Machine-learning estimates, not calculations

cubic Cu$_{15}$Si$_4$(110)/hexagonal MoP(0001) junction
functional: ML-predicted r²SCAN+rVV10
interfacial work of separation: 4.17 J/m^2